Surrogate-model predictions for materials that may not exist (not calculations)

Calculations on Nb on the Si site (Nb(Si)) in CuSi2P3 in Cc with ML-DD-RSH-CAM (remark: further charges may be stable) yield an ε(0/+1) − Ev of 0.13 eV.
With ML-r2SCAN+rVV10, we obtain for Ba2TeI2 in P-3m1 an electron effective mass of 0.58 m_0.
With ML-r²SCAN, we obtain for the (01-12) surface of Ho3TmO6 in R-3 a surface energy γ of 1.38 J/m2.
Calculations on HoAl3V in Pbcm with ML-r²SCAN (remark: 4f levels left out) yield an estimated band gap of 0.00 eV.
Calculations on YSi on O-terminated diamond(001) with ML-r²SCAN yield an interfacial energy γ of -4.55 J/m2.
With ML-r²SCAN, we obtain for Sr2Sc5Ga2CoRh2 in P-6 an unscreened plasma frequency of 2.24 eV.
Calculations on a (010)-oriented Ga2SnGeS6 surface in Fdd2 (from the bulk band edges) with ML-HSE yield an ionization potential (IP) of 6.44 eV.
With ML-r²SCAN, we obtain for amorphous Ti29Al26Hf26Si19 oxynitride with 19% N (remark: a learned potential made the glass) a low-frequency dielectric constant of 15.5.
Calculations on the (331) surface of Y2CuTl in Fm-3m with ML-r²SCAN yield a r²SCAN ΔE_ads(O) of -3.15 eV.
With ML-r2SCAN+rVV10 with HSE06 band edges, we obtain for Ni(001) on Li2CO3(001) (zabuyelite structure) an n-type Schottky barrier of 3.75 eV.
Calculations on amorphous Si56N27Ta17 oxide with an ML model of a learned potential yield a dens. of 3.47 g/cm^3.
Calculations on a (0001)-oriented La15Zn2Cd4Sb3 surface in P-3m1 with an ML model of the study of adsorption in HSE06 (starting from r2SCAN+rVV10's structures) yield a hybrid-DFT (HSE06) adsorption energy for *S of -3.44 eV.
Calculations on Rh4Pd2In2C in P4/mmm with ML-r²SCAN yield a bulk modulus K of 200 GPa.
With ML-r2SCAN+rVV10, we obtain for a (100)-oriented Ca2GeTe4 surface in Pnma an ionization potential (IP) of 5.48 eV.
With ML-HSE, we obtain for Y4TeN3 in Fm-3m an estimated band gap of 0.00 eV.
With ML-RPBE, we obtain for a (013)-oriented Hf12Zr3Sn9Se8O40 surface in P1 a DFT-RPBE adsorption energy E_ads of H of -0.42 eV.